Estimated by a model fitted to DFT

m-HfO$_{2}$, Mo$_\text{Hf}$–Al$_\text{Hf}$
functional: ML-estimated HSE06
binding energy (positive if they attract) (between neutral defects): 2.79 eV